# Output of a DFT surrogate for possibly hypothetical materials (not first-principles results)

ML-r2SCAN run on Ba2ZnPd3 in Fmmm finished: root-mean-square Fermi velocity = 5.16 ×10⁵ m/s
ML-r2SCAN and r2SCAN+rVV10 run on PuCl4 in Im-3 finished: ionic contribution to the dielectric constant = 4.09
ML-r2SCAN shifted to the HSE06 gap run on RbCu2K3Se2O10 in C2 finished: estimated absorption onset energy minus bandgap = 0.070 eV
ML-r2SCAN+U+rVV10 run on RbTl2VF5 in Immm finished: energy separation to the next valence band of the same spin = 0.023 eV